Estimated by a model fitted to DFT

{"compound": "P4₂/mnm MgF₂(100) deposited on F4̄3m TiPtSn(110)", "method": "ML-predicted r2SCAN+rVV10", "work of interfacial separation [J/m^2]": 0.79}
{"compound": "F4̄3m LiZnP(110) deposited on F4̄3m SiGe(110)", "method": "ML-predicted r2SCAN+rVV10", "work of interfacial separation [J/m^2]": 2.11}
{"compound": "Pnma Cd₂GeAs₄(001) deposited on P6/mmm Li₃N(101̄0)", "method": "ML-predicted r2SCAN+rVV10", "work of interfacial separation [J/m^2]": 0.54}
{"compound": "I4/mmm TiAl₃(001) deposited on P6₃/mmc Ti₃AlC₂(0001)", "method": "ML-predicted r2SCAN+rVV10", "work of interfacial separation [J/m^2]": 4.45}